rock-salt MgO (100)/cubic CdSe (100) junction by ML-r2SCAN+rVV10 (remark: this method failed a lab check) → work per unit area to separate the interface into two free surfaces 0.54 J m-2
I4/m Ti5Te4(110) on P42/mnm TiO2(110), fit 2 by ML-r2SCAN+rVV10 (remark: this method failed a lab check) → work per unit area to separate the interface into two free surfaces 0.97 J m-2
C12H13NO3 [P21], (210) surface by ML-r2SCAN+rVV10 → specific surface energy 0.14 J m-2
a-Si₃₆.₇₉Sc₀.₃₇O₄₀.₂₁N₂₂.₆₂ by ML-r2SCAN (remark: a learned potential made the glass) → energy of formation (E_form) -2.14 eV/atom
SnTiO₃ [R3̄] by ML-r2SCAN+rVV10 → isotope-pure κ_ph at T = 300 K, averaged over directions (BTE, r2SCAN) 10.5 W m-1 K-1
amorphous germanium-arsenic-tellurium-selenium (21 at.% Ge, 29 at.% As, 25 at.% Te and 25 at.% Se) by ML-r2SCAN+rVV10 (remark: a learned potential made the glass) → modulus of elasticity 20.7 GPa
GaCuTi₆ [Cm] by ML-r2SCAN → shear modulus 51 GPa
Cd₃Li₁₀Ge₃O₁₆ [P1̄], calculated at 300 K by ML-r2SCAN → lattice thermal conductivity without isotope scattering 2.50 W m-1 K-1
InSrRbO₃ [Cmcm], Oᵢ migration, path: the easiest by ML-r2SCAN on a learned potential's paths → E_m 1.01 eV
Mg8Hg3Ge4WO16 [C2] by ML-r2SCAN → estimated band gap 0.15 eV
In₃Au₄Zr₂ [C2/m] by ML-r2SCAN → plasma frequency 3.38 eV
In0.1875Al0.8125As0.1875Sb0.8125/GaSb on In0.1875Al0.8125Sb(001) by ML-HSE06 with spin–orbit coupling (remark: this method failed a lab check) → VBM of In₀.₁₈₇₅Al₀.₈₁₂₅As₀.₁₈₇₅Sb₀.₈₁₂₅ relative to GaSb -0.47 eV
Ba4Bi2B2As2Se7 [Ama2] by ML-HSE06 → estimated band gap 1.49 eV
AlPSb (Sb fraction 0.375)/Si₀.₄₃₇₅Ge₀.₄₆₈₇₅Sn₀.₀₉₃₇₅ interface on a (001) InP substrate by ML-HSE06 with spin–orbit coupling (remark: this method failed a lab check) → VBM of AlP₀.₆₂₅Sb₀.₃₇₅ relative to Si₀.₄₃₇₅Ge₀.₄₆₈₇₅Sn₀.₀₉₃₇₅ -0.55 eV
MAX-phase Ti₂AlN (101̄0)/orthorhombic TlF (001) junction by ML-r2SCAN+rVV10 (remark: this method failed a lab check) → work per unit area to separate the interface into two free surfaces 0.93 J m-2
Tl in Mo at 600 K by ML-r2SCAN → grain-boundary segregation free energy ΔG_seg -1.36 eV
Ta₂Ni in contact with InGaAs₂ (001) by ML-r2SCAN with HSE06 band edges (remark: this method failed a lab check) → E_c − E_F at the interface 0.02 eV
ErPdBi [F-43m], Er vacancy, in the growth that favours it most by ML-r2SCAN with HSE06 band edges (remark: further charges may be stable) → defect formation energy at mid-gap 0.72 eV
In₀.₃₇₅Al₀.₁₈₇₅Ga₀.₄₃₇₅Sb/InGaSb (In fraction 0.4375) interface on a (001) GaSb substrate by ML-HSE06 with spin–orbit coupling (remark: this method failed a lab check) → CBM of In₀.₄₃₇₅Ga₀.₅₆₂₅Sb relative to In₀.₃₇₅Al₀.₁₈₇₅Ga₀.₄₃₇₅Sb -0.21 eV
Heusler Co₂FeSi (110)/rhombohedral AlF₃ (112̄0) junction by ML-r2SCAN+rVV10 (remark: this method failed a lab check) → work per unit area to separate the interface into two free surfaces 0.51 J m-2
In₀.₄₃₇₅Ga₀.₅₆₂₅As₀.₆₈₇₅P₀.₃₁₂₅/In₀.₅Al₀.₂₅Ga₀.₂₅P interface on a (001) GaAs substrate by ML-HSE06 with spin–orbit coupling (remark: this method failed a lab check) → VBM of In₀.₄₃₇₅Ga₀.₅₆₂₅As₀.₆₈₇₅P₀.₃₁₂₅ relative to In₀.₅Al₀.₂₅Ga₀.₂₅P 0.61 eV
stack of two ErSBr monolayers by ML-r2SCAN+rVV10 (remark: this method failed a lab check) → energy per unit area required to separate the layers 0.215 J m-2
ThPdTa2 [P4/mmm], (211) surface by ML-r2SCAN → WF 3.48 eV
ZnMn₃Nd₂Ge₄ (101) [P4₂/mcm] by ML-r2SCAN → specific surface energy 1.22 J m-2